At the ML-r²SCAN with HSE06 band edges level, C_{O} in Zn2GaO2N (Cmc21) (remark: further charges may be stable) shows a charge-state transition level (0/1−) referenced to the VBM of 1.98 eV.

At the ML-r2SCAN meta-GGA level, AlV2Ga3Cu2Ag4O12 (C2/m) shows a me* of 0.98 m_0.

At the ML-r²SCAN+rVV10 level, Sr3SnSeS3 (Pm-3m) shows a static εr of 52.3.

According to ML-r2SCAN meta-GGA, NaAgZn4Sc2O8 (R-3m) has an incompressibility of 135 GPa.

At the ML-r²SCAN+rVV10 with HSE06 band edges level, Pbcm TlF(001) on Fm-3m MgO(100) shows a valence-band offset (TlF minus MgO) of -0.19 eV.

At the ML-r2SCAN meta-GGA level, Pr6Si20In3 (R-3m) shows a modulus of rigidity (G) of 44.5 GPa.

At the ML-r²SCAN+rVV10 level, amorphous W39Mo35Hf26 oxynitride with 17% N (remark: a learned potential made the glass) shows a volumetric mass density of 6.50 g/cc.

According to ML-r²SCAN+rVV10 with HSE06 band edges, the BaTiO3 (010) [Amm2]/LaScO3 (001) [Pnma] interface has a valence-band offset (BaTiO3 minus LaScO3) of -0.26 eV.